Estimates from a network trained on simulations for real and hypothetical materials

ML-r2SCAN predicts that a-Zr–Ge–O (27.3 at.% Zr, 6 at.% Ge and 66.7 at.% O) (remark: a learned potential made the glass) has a static relative permittivity of 20.4.
ML-r²SCAN+rVV10 gives a-TaH (atomic ratio Ta:H = 84:16, density 1.948 g/cm³) (remark: a learned potential made the glass) a formation energy of 0.15 eV atom⁻¹.
ML-r2SCAN gives ScZr2Al3 (space group Imma) a bulk modulus K of 98 GPa.
ML-r2SCAN predicts that Mg₂₃Y₆Zn (space group Fm-3m, no. 225) has a ΔHf of -0.09 eV atom⁻¹.
ML-r²SCAN with HSE06 band edges gives a Si vacancy in cubic inverse perovskite Ca₃OSi (remark: further charges may be stable) a (+1/0) defect level above the top of the valence band of 0.41 eV.
ML-r²SCAN+rVV10 gives a-GeAsSe (atomic ratio Ge:As:Se = 19:6:75) (remark: a learned potential made the glass) a gravimetric density of 4.18 g cm⁻³.
ML-r2SCAN gives BaO₄Sr (space group C2/m, no. 12) an effective mass of holes of 2.55 m_0.
ML-r2SCAN gives As₂CuO₈Pb₂ (space group C2/m, no. 12) a ΔHf of -1.31 eV atom⁻¹.
ML-r²SCAN+rVV10 with HSE06 band edges gives the fluorite-type PbF₂(111)–Ta(110) interface a Schottky barrier height for electrons of 2.26 eV.
ML-r2SCAN predicts that Ge₂La₅Y (space group I4/mcm, no. 140) has a plasma frequency of 1.95 eV.
ML-r2SCAN gives BaInNiPtTl(100) surface (space group P4/nmm, no. 129) an E_vac − EF of 3.36 eV.
ML-r²SCAN+rVV10 predicts that Bi₃LaMg (space group Pbcm, no. 57) has a ΔHf of -0.59 eV atom⁻¹.
ML-PBEsol gives SiTiV₂(101) surface (space group P4₂/mmc, no. 131) a surface energy γ of 2.36 J/m².
ML-r2SCAN gives a neutral O vacancy in Cd₂I₂Ni₃O₁₄Pd (space group Pmna, no. 53) (in the oxygen-rich limit) an E_form of 1.53 eV.
ML-r2SCAN gives AlLaMgPt₉Re₁₂Tb (space group Pm, no. 6) a shear modulus of 98 GPa.
ML-HSE06 predicts that BiMg₁₂O₃₂Zn₇ (space group R-3m, no. 166) has an estimated energy band gap of 0.00 eV.
ML-r2SCAN predicts that a NbHf/a-Al₂O₃ gate stack (remark: a learned potential made the glass) has an unrelaxed Wad of 3.58 J/m².
ML-r²SCAN+rVV10 predicts that a-Sn–Al–Ga–O (23.3 at.% Sn, 6.4 at.% Al, 5.7 at.% Ga and 64.7 at.% O) (remark: a learned potential made the glass) has a modulus of elasticity of 137 GPa.
ML-r2SCAN predicts that a Sn₃Ga/a-HfSiO₄ gate stack (remark: a learned potential made the glass) has an unrelaxed Wad of 0.29 J/m².
ML-r2SCAN predicts that GaO₈P₂RbSr (space group C222, no. 21) has a static relative permittivity of 6.8.
ML-r²SCAN with HSE06's shift predicts that amorphous W16In84 (remark: a learned potential made the glass; this method failed a lab check) has an estimated Tauc gap energy ET of 1.41 eV.
ML-r²SCAN+rVV10 with HSE06 band edges gives K vacancy in KTmS2 (space group R-3m) (remark: further charges may be stable; 4f levels left out) a (0/-1) defect level above the top of the valence band of 0.33 eV.
an ML model of an optimally tuned hybrid with spin-orbit coupling predicts that O₈Sb₂Zn₃ (space group C2/c, no. 15) has an estimated energy band gap of 4.25 eV.
ML-r2SCAN gives AgAuF4 (space group Fddd) (remark: without LO-TO splitting) a highest optical phonon frequency at Γ of 555 cm^-1.
ML-r²SCAN+rVV10 with HSE06 band edges gives Ia-3 Gd2O3(110) on C2/c GdNbO4(22-1) (remark: 4f levels left out) a valence band step from the substrate to the film of 0.31 eV.
ML-r²SCAN+rVV10 predicts that F-43m ErNiSb(110) on Pmmn CrSBr(001) (remark: this method failed a lab check) has a separation work of 0.70 J/m².
ML-r2SCAN gives Cu with Mg in solid solution (900 K) a grain-boundary segregation free energy ΔG_seg of -0.44 eV.
ML-PBEsol gives GeHLaN₂(10-14) surface (space group R-3, no. 148) a VBM depth below vacuum of 4.52 eV.
ML-HSE06 gives F₃NZn₃ (space group Pm-3m, no. 221) a high-frequency dielectric constant ε∞ of 3.37.
ML-r2SCAN predicts that a neutral O vacancy in scheelite DyO₄V (in the oxygen-rich limit) has an E_form of 5.05 eV.
ML-r²SCAN+rVV10 predicts that Ca₅Se₇Sn₂(100) surface (space group C2, no. 5) has a surface energy γ of 0.48 J/m².
ML-r²SCAN with HSE06's shift predicts that a-Si–Al–Ge–O (25.6 at.% Si, 7.6 at.% Al, 1.4 at.% Ge and 65.4 at.% O) (remark: a learned potential made the glass; this method failed a lab check) has an estimated Tauc gap energy ET of 6.20 eV.